Source of all values: a machine-learned model estimating the named method's output, not calculations or measurements. Some random noise has been added.

For Al occupying one Hf site next to Ag substituting for Hf in HfO2 (Pca21), ML-HSE06 gives the binding energy (energy released when two neutral defects form a neutral pair) as 0.2 eV.
Using ML-r2SCAN, we find that the relaxed work of separation (impurity left on the energetically preferred surface) for a layer of Pt(111) on a substrate of ZrO2(001) (baddeleyite structure) with 0.60 ML of Ti sandwiched between them (remark: not checked against measurements) is 1.6 J/m².
ML-HSE06 puts the binding energy (drop in energy from two distant neutral defects to one neutral pair) for a complex of a single Ag atom replacing Mo and Ag at a site normally held by Mo at nearest-neighbour separation in monolayer MoSe2 at about 0.6 eV.
Within the ML-HSE06 approximation, the neutral-state binding energy for an adsorbed Pt atom and an added Na atom on top of the layer in adjacent positions in the monolayer MoSe2 lattice takes the value 1.5 eV.
The binding energy (neutral pair relative to its separate neutral parts, positive if bound) that ML-HSE06 assigns to germanium containing H substituting for Ge and O on the Ge sublattice as nearest neighbours is 1.9 eV.
For Ni(001) on YF3(111) (β-YF3 structure) with Cr at a coverage of 0.33 ML where the two meet (remark: this method failed a lab check: a work of adhesion's change between two substrates), the relaxed separation work (lower of the values for leaving the impurity on the film or on the substrate) at the ML-r2SCAN+rVV10 level of theory is 1.0 J/m².
For the BaGe/Si(111) interface with interstitial vanadium (remark: an idealized interface), ML-r2SCAN gives the segregation energy (best interface site versus semiconductor bulk, negative values favour pile-up) as -1.2 eV.
According to ML-HSE06, the neutral-pair binding energy for the first-neighbour pair formed by Bi substituting for Sr and one H atom in an interstitial position in tetragonal SrTiO3 equals about 0.9 eV.
System: a single Co interstitial trapped by the dopant-decorated vacancy Sn3V in germanium; functional: ML-HSE06; incremental binding energy (separate cluster and interstitial minus the combined complex, all neutral): 2.1 eV.
For reference, the ML-r2SCAN work of separation (relaxed separated slabs minus the joined interface, per unit area, with the impurity on its preferred side) for In(101) in contact with Ti5Si3(10-10) (Mn5Si3 structure) across an interface containing 9.7 B atoms per square nanometre (remark: not checked against measurements) is 1.02 J/m2.
